Surrogate-model predictions

ML-estimated r²SCAN+rVV10 run on P6/mmm TiB2(10-11) on P4mm PbTiO3(100) (remark: this method failed a lab check: work of separation) finished: interface separation energy = 2.1 J/m^2
ML-estimated r²SCAN+rVV10 run on cubic Ag₂O(110) on top of monoclinic LaVO₄(001) finished: interface separation energy = 0.9 J/m^2